Machine-learning estimates, not calculations

HfO2 [Pca21], Lu on Hf's site next to interstitial vanadium (V, which isn't a vacancy)
functional: ML-estimated HSE06
remark: shallow levels aren't counted
triple donor level (3+/2+) above Ev: 0.23 eV

4H-silicon carbide, defect pair of Ga replacing C and Ga replacing C
functional: ML-predicted HSE06
binding energy (Ga_C[+] + Ga_C[+] ⇌ (Ga_C–Ga_C)[2+], energy cost of separating the pair): 0.84 eV